## magnesium difluoride (MgF2) (space group Pbcn), point defect Va_F, Δμ at the growth limit of lowest defect ΔHf
ML-r²SCAN with HSE06 band edges results
remark: further charges may be stable
ΔHf (EF = E_VBM + Eg/2): -0.93 eV

## glassy SnO2-Ta2O5-Y2O3 (molar ratio 80.2:12:7.8)
ML-r²SCAN+rVV10 results
remark: a learned potential made the glass
density (d): 6.76 g cm⁻³

## MnTa3N4 (space group Cmcm), (112) surface
ML-r²SCAN+rVV10 results
specific surface energy: 2.54 J/m^2

## EuGa2Br8 (space group C2/m)
ML-r²SCAN+rVV10 results
predicted band gap: 0.70 eV

## amorphous Si58Co37Al5 oxynitride with 44% N
ML-r²SCAN with HSE06's shift results
remark: a learned potential made the glass; this method failed a lab check
predicted Tauc band gap: 3.79 eV

## AlP0.5625Sb0.4375/Ge on GaAs(001)
ML-HSE06 + spin-orbit coupling results
remark: this method failed a lab check
VBO (AlP0.5625Sb0.4375 − Ge): -0.69 eV

## SnV2O5 (space group Cmcm)
ML-r2SCAN meta-GGA results
G-modulus: 71 GPa

## Ca2TiVO6 (space group P-1)
ML-r²SCAN+U results
conduction-band effective mass: 0.94 m₀

## NaGaW2O8 (space group C2/c)
ML-r²SCAN+U results
mean linear CTE at 300 K: 10.8 10⁻⁶/K

## LiCsGa2Te3 (space group P2/m)
ML-r²SCAN+rVV10 results
G-modulus: 12.6 GPa

## amorphous Hf62Co29La9 oxynitride with 41% N
ML-r²SCAN+rVV10 results
remark: a learned potential made the glass
per-atom formation energy: -2.49 eV per atom

## Mn2GaCrS4 (space group P2_1/m), point defect Va_Mn
ML-r²SCAN with HSE06 band edges results
remark: further charges may be stable
ε(-/0) − Ev: 0.59 eV

## glassy La2O3-HfO2-Y2O3 (molar ratio 39.8:49.6:10.5)
ML-r²SCAN+rVV10 results
remark: a learned potential made the glass
density (d): 7.07 g cm⁻³

## interface of Ga0.4375Al0.5625N with Al0.9375In0.0625N, pseudomorphic on GaN(0001)
ML-HSE06 + spin-orbit coupling results
remark: this method failed a lab check
CBO (In0.0625Al0.9375N − Al0.5625Ga0.4375N): 0.32 eV

## V2W3Cr (space group Cmmm)
ML-r2SCAN meta-GGA results
formation enthalpy: 0.01 eV per atom

## trigonal BaMg2Sb2(0001) on cubic Si(100), lattice match 2
ML-r²SCAN+rVV10 with HSE06 band edges results
VBO (BaMg2Sb2 − Si): -0.09 eV

## C13H11Br2NO3S2 (space group P-1), (01-1) surface, from the bulk band edges
ML-HSE06 hybrid DFT results
ionization energy: 6.01 eV

## bilayer NbPd2Te3
ML-r²SCAN+rVV10 results
remark: this method failed a lab check
W_sep: 0.378 J/m^2

## perovskite NaCoF3, temp. 300 K
ML-r²SCAN+U results
lattice thermal conductivity κl in the absence of isotopic disorder: 2.52 W/m-K

## ZnPd2As3O6 (space group P-3m1), (10-11) surface
ML-r2SCAN meta-GGA results
specific surface energy: 0.48 J/m^2

## AlTi2O4 (space group Pc)
ML-r2SCAN meta-GGA results
formation enthalpy: -3.10 eV per atom

## glassy B64Sr36
ML-r2SCAN meta-GGA results
remark: a learned potential made the glass; the modulus is about 15% above a fully relaxed glass's
Young modulus: 42.6 GPa

## MgIr (space group P-6m2), Ir and Mg on each other's sites, charge: 0
ML-r2SCAN meta-GGA results
formation energy of a pair of neighbouring anti-site defects: 1.93 eV

## P6Se2Br8O5F2 (space group P21/c)
ML-r²SCAN+rVV10 results
conduction-band effective mass: 8.2 m₀

## SrIr2Si9 (space group C2/c), (111) surface, from the bulk band edges
ML-HSE06 hybrid DFT results
ionization energy: 4.02 eV

## Na2YPuO6 (space group R3)
ML-r²SCAN+U results
conduction-band effective mass: 13.2 m₀

## glassy Si0.48Y0.26Al0.22Ti0.04O1.11N0.43
ML-HSE06 hybrid DFT results
remark: a learned potential made the glass
predicted energy gap including band tails: 3.93 eV

## LaGd3S6 (space group P2_1/m), (001) surface
ML-r²SCAN+rVV10 results
specific surface energy: 0.91 J/m^2

## Ca2TiTcO6 (space group Ima2)
ML-r²SCAN+U results
conduction-band effective mass: 1.04 m₀

## β-Al0.5In0.25Ga1.25O3/β-AlGaO3 on β-Al0.75Ga1.25O3(−201)
an ML model of a dielectric-dependent hybrid + spin-orbit coupling results
remark: this method failed a lab check
VBO (β-Al0.5In0.25Ga1.25O3 − β-AlGaO3): 0.42 eV

## ordered Mo0.5W0.5Ir2C3 (space group P2/m)
ML-r2SCAN meta-GGA results
G-modulus: 214 GPa

## amorphous Si77P12Ti11 oxide
ML-r²SCAN+rVV10 results
remark: a learned potential made the glass
per-atom formation energy: -2.91 eV per atom